Predictions of a model fitted to DFT for materials that may not exist (not simulated directly)

Compound	Space group	Case	Method	Remark	Result
Ti3Rh5 on a Si (111) substrate, with Ag segregation	-	-	ML-r2SCAN	-	interface energy 0.16 J/m²
Sn2O3 (ditin trioxide)	P21/c	(010) face	an ML model of the study of adsorption in HSE06 (starting from r2SCAN+rVV10's structures)	-	adsorption energy of H by HSE06 0.44 eV
As3 S1 Te2 Zr6	R3m	-	ML-r2SCAN	-	energy of formation -1.31 eV/atom
Br3 Cl3 Li8 O1	R-3m	-	ML-r2SCAN	-	static permittivity 10.3
Cu (copper)	Fm-3m	dilute-limit Al incorporation	ML-r2SCAN	-	heat of solution from its element -0.76 eV
amorphous hafnium-tellurium (29 at.% Hf and 71 at.% Te)	-	-	ML-r2SCAN+rVV10	a learned potential made the glass	density 7.26 g/cm³
Zn2CrAg3PtF14	Cm	-	ML-r2SCAN	-	mean lattice thermal conductivity with one isotope of each element at 300 K by the Boltzmann equation in r2SCAN 0.92 W/(m K)
As14 Ba9 Ga1 Ge6 Lu1	Cc	-	ML-r2SCAN+rVV10	-	hole mass 2.18 m_e
cubic Ca (111) deposited on tetragonal AgInS2 (110)	-	-	ML-r2SCAN+rVV10 with HSE06 band edges	this method failed a lab check	electron barrier -0.25 eV
Ag2WO4 (disilver tungstate)	Fd-3m	-	ML-HSE06	-	electronic permittivity 3.93
As12 Hg1 Si6 Zn5	I-4	Va_As^{×}, under arsenic-rich conditions	ML-r2SCAN	-	defect formation energy 2.49 eV
In0.125Ga0.875As0.8125Sb0.1875/CdS0.8125Se0.1875 on GaP(001)	-	-	ML-HSE06 + SOC	this method failed a lab check	hole barrier from the first layer into the second 1.55 eV